# Approximate values from a learned model for known or invented materials

| crystal | symmetry | case | theory | remark | result |
|---|---|---|---|---|---|
| Co6OF11 | Cm | - | ML-hybrid DFT (HSE06) | - | optical dielectric constant 2.69 |
| GdB<sub>2</sub>O<sub>4</sub>(OH) | No. 4 | - | ML-DFT (r2SCAN) | - | compression modulus 139 GPa |
| BiRhTiO6 | P312 | (2-1-14) surface | ML-DFT (r2SCAN) | - | r2SCAN-calculated adsorption energy E<sub>ads</sub> for H<sub>2</sub>O -1.14 eV |
| interface between Fe(110) and OsO<sub>2</sub>(110) (rutile structure) | - | - | ML-r²SCAN+rVV10 | this method failed a lab check | separation work 3.38 J m-2 |
| a-Ge<sub>28</sub>Se<sub>61</sub>S<sub>11</sub> | - | - | ML-r²SCAN with HSE06's shift | a learned potential made the glass; this method failed a lab check | predicted Tauc-plot optical bandgap 1.78 eV |
| AgBi<sub>2</sub>SbS<sub>6</sub> | No. 146 | - | ML-r²SCAN and r²SCAN+rVV10 | - | optical dielectric constant 11.1 |
| interface between Pt(001) and V-terminated VB<sub>2</sub>(0001) (aluminium diboride structure) | - | - | ML-r²SCAN+rVV10 | this method failed a lab check | separation work 6.11 J m-2 |
| Cs2PbCuO4 | Pc | - | ML-hybrid DFT (HSE06) | - | predicted energy band gap 2.21 eV |
| Zn<sub>7</sub>Pd<sub>6</sub>(01-12) | No. 166 | - | ML-DFT (r2SCAN) | - | work function φ 4.44 eV |
| CaS(100) [Fm-3m] covered by LaBi(100) [Fm-3m] | - | - | ML-r²SCAN+rVV10 with HSE06 band edges | this method failed a lab check | n-SBH 1.04 eV |
| interface between Zn(0001) and MgTiO<sub>3</sub>(10−14) (ilmenite structure) | - | - | ML-r²SCAN+rVV10 with HSE06 band edges | - | n-SBH 0.90 eV |
| Nb solute in Ni at 450 K | - | - | ML-DFT (r2SCAN) | - | free energy of solute segregation to grain boundaries -0.62 eV |
| junction between β-In<sub>0.25</sub>Al<sub>0.75</sub>GaO<sub>3</sub> and β-Ga<sub>0.75</sub>Al<sub>1.25</sub>O<sub>3</sub> on β-AlGaO<sub>3</sub>(−201) | - | - | an ML model of a dielectric-dependent hybrid with spin–orbit coupling | this method failed a lab check | barrier height for electrons going from β-Al<sub>0.75</sub>In<sub>0.25</sub>GaO<sub>3</sub> to β-Al<sub>1.25</sub>Ga<sub>0.75</sub>O<sub>3</sub> 0.60 eV |
| Ga<sub>6</sub>PtAl<sub>5</sub> | No. 65 | - | ML-DFT (r2SCAN) | - | ħω_p 7.75 eV |
| amorphous 30.7La<sub>2</sub>O<sub>3</sub>-51TiO<sub>2</sub>-18.3WO<sub>3</sub> (mol%) | - | - | ML-r²SCAN+rVV10 | a learned potential made the glass | formation energy -3.42 eV atom⁻¹ |
| Er<sub>2</sub>Zr<sub>3</sub>TlBiO<sub>3</sub> | No. 63 | - | ML-DFT (r2SCAN) | - | E<sub>form</sub> -2.07 eV atom⁻¹ |
| InSnTe(10-10) | No. 186 | - | ML-r²SCAN+D4 | - | E<sub>surf</sub> 0.51 J m-2 |
| Ag<sub>2</sub>CdGeS<sub>4</sub>(110) | No. 121 | - | ML-DFT (r2SCAN) | - | ionization potential 6.01 eV |
| VCoRhGa(311) | No. 216 | - | an ML model of the study of adsorption in HSE06+D4 (starting from r²SCAN's structures) | - | N adsorption energy (HSE06+D4) -1.84 eV |
| Hg solute in Ag at 700 K | - | - | ML-DFT (r2SCAN) | - | free energy of solute segregation to grain boundaries -0.13 eV |
| BaSrBi<sub>4</sub>Pt<sub>2</sub>O<sub>10</sub> | No. 2 | Ba-on-Bi antisite | ML-hybrid DFT (HSE06) | further charges may be stable | (0/-) level relative to the valence band maximum 0.24 eV |
| BL PdSbI | - | - | ML-r²SCAN+rVV10 | this method failed a lab check | work of adhesion (W<sub>ad</sub>) 0.326 J m-2 |
| amorphous SiO<sub>2</sub>/HfO<sub>2</sub> stack with a layer of titanium oxide | - | - | ML-DFT (r2SCAN) | a learned potential made the glass; this method failed a lab check; the HfO2 is largely crystalline | V<sub>th</sub> shift -0.090 V |
| Si<sub>3</sub>IrS<sub>8</sub> | No. 12 | - | ML-r²SCAN+rVV10 | - | compression modulus 33.9 GPa |